| compound | method | remark | interfacial work of separation [J/m^2] |
|---|---|---|---|
| Cmcm Nb2B3(010) on P42/mnm TiO2(100), fit 2 | ML-r2SCAN+rVV10 | this method failed a lab check | 2.26 |
| P63/mmc TiSe(10-10) on Fm-3m RbH(110) | ML-r2SCAN+rVV10 | this method failed a lab check | 0.40 |
| Cmmm Ta5B6(010) on F-43m BAs(111)A, fit 3 | ML-r2SCAN+rVV10 | this method failed a lab check | 3.59 |
| P-4m2 Si3Ge(112) [diamond structure (110)] on Pmc21 InGaN2(100) [wurtzite (11-20)] | ML-r2SCAN+rVV10 | this method failed a lab check | 2.40 |
| P-3m1 MgO2H2(0001) on R-3m ScAlCO(10-11) | ML-r2SCAN+rVV10 | this method failed a lab check | 1.07 |
| film of CuAlSe2(110) on CaZn2As2(0001) | ML-r2SCAN+rVV10 | this method failed a lab check | 0.72 |
| R-3m Bi2Te3(0001) on F-43m InP(110) | ML-r2SCAN+rVV10 | this method failed a lab check | 0.29 |
| film of GaP(100) on CsICl2(11-20) | ML-r2SCAN+rVV10 | this method failed a lab check | 0.78 |
| film of cubic BN(110) on Ba2OTe(001) | ML-r2SCAN+rVV10 | this method failed a lab check | 0.38 |
| film of Ru(0001) on SiC(110) (F-43m) | ML-r2SCAN+rVV10 | this method failed a lab check | 4.03 |
| film of SiTe2(0001) on Sr4P2O(110) | ML-r2SCAN+rVV10 | this method failed a lab check | 0.66 |
| film of Cr(110) on Zr3GeO8(001) | ML-r2SCAN+rVV10 | this method failed a lab check | 2.68 |
| film of trigonal SiO2(01-11) on Mo3Si(110) | ML-r2SCAN+rVV10 | this method failed a lab check | 2.66 |
| film of TaSi2(10-10) on ZnF2(101) | ML-r2SCAN+rVV10 | this method failed a lab check | 1.64 |
| Fm-3m MgS(100) on F-43m GaN(100) | ML-r2SCAN+rVV10 | this method failed a lab check | 2.01 |
| film of NbIr(100) on TaB(010) | ML-r2SCAN+rVV10 | this method failed a lab check | 6.12 |